# ML estimates for known or invented materials (not calculations)

formula & symmetry & case & method & remark & result \\
\hline
BaIn2Se4 & Fddd, No. 70 & interstitial hydrogen atom, defect formation energy minimized over growth conditions & ML-r2SCAN+rVV10 with HSE06 band edges & further charges may be stable & midgap formation energy 1.58 eV \\
monolayer GaSe on TiN(100) & - & - & ML-r2SCAN+rVV10 & - & unrelaxed work of separation W_sep 0.59 J m-2 \\
SrYPt2 & Pmn21, No. 31 & - & ML-DFT-r2SCAN & - & plasma energy 3.52 eV \\
V5Si3 deposited on 4H-SiC(000-1) & - & - & ML-DFT-r2SCAN & - & γ_int 2.66 J m-2 \\
HfMo3Se2S4O2 & P-421m, No. 113 & sulfur monovacancy & ML-r2SCAN+rVV10 with HSE06 band edges & further charges may be stable & charge-state transition level (−/0) referenced to the VBM 1.04 eV \\
Hf2Ta2C2AsP(02-21) surface & R3m, No. 160 & - & ML-DFT-r2SCAN & - & E_vac − EF 3.88 eV \\
SmNiB4 & I4/mmm, No. 139 & - & ML-DFT-r2SCAN & - & bulk modulus B0 196 GPa \\
Sc14Al21VPd28Au & P-3m1, No. 164 & - & ML-DFT-r2SCAN & - & plasma energy 2.79 eV \\
Na4MgSeS2(001) surface & P-1, No. 2 & - & ML-DFT-r2SCAN & - & valence band maximum below the vacuum level 4.42 eV \\
I4/mmm MoSi2(001) on Fm-3m LiF(100) & - & - & ML-r2SCAN+rVV10 with HSE06 band edges & this method failed a lab check & Schottky barrier to the conduction band 5.38 eV \\
Mg(NO3)2·2H2O & P21/c & (100) surface & ML-r2SCAN+U+rVV10 & - & valence band maximum below the vacuum level 7.55 eV \\
ML ZrS2/Au(110) & - & - & ML-r2SCAN+rVV10 & - & unrelaxed work of separation W_sep 0.82 J m-2 \\